Estimates, from a fitted model

compound | ML-estimated static dielectric constant
Ba2Y0.01Tb0.99NbCe0.018O6.04 is 41
BaNb2S8Zr is 42
In2Mg2O15Sn2Y4 is 13
H4In2MgN4 is 10
CoGd2O6P is 15
B3NdO10Zn4 is 10
AlCl5Fe is 4.7
O8SnZr3 is 22